Task: estimate the ML-HSE06 result for Nb₂TeO₈ (P2₁/c).
Answer: estimated electronic band gap 3.8 eV